Estimated by a model fitted to DFT

TiO2 (112) (I4_1/amd)/L-Mg2NF (001) junction by ML-predicted r2SCAN+rVV10 -> work of separation 0.72 J/m²
C2/m Ni3Sn4(100) on Fd-3m YIr2(100) by ML-predicted r2SCAN+rVV10 -> work of separation 3.82 J/m²